Machine-learning estimates, not calculations

4H-SiC in P63mc, As on C's site next to Ru on C's site by ML-predicted DFT-HSE06 -> pairing energy (positive means attraction) for As_C⁺ + Ru_C⁺ → (As_C-Ru_C)²⁺ -0.24 eV
α-quartz SiO2 in P3221, interstitial Cu next to interstitial vanadium (V, which isn't a vacancy) by ML-DFT-HSE06 -> pairing energy (positive means attraction) for neutral defects 2.79 eV
monoclinic HfO2 in P21/c, Li on Hf's site next to interstitial N by ML-estimated DFT-HSE06 -> pairing energy (positive means attraction) for Li_Hf³⁻ + Nᵢ³⁻ → (Li_Hf-Nᵢ)⁶⁻ -1.32 eV
diamond cubic silicon in Fd3̄m, #227, complex formed by the vanadium interstitial and a substitutional nitrogen atom by ML-estimated DFT-HSE06 -> pairing energy (positive means attraction) for neutral defects 2.32 eV